ML-r²SCAN+U gives monoclinic Ca$_{2}$NiO$_{6}$V [P2$_{1}$/m] a visible transmittance T$_{vis}$ at a film thickness of 10 nm of 68.8 %.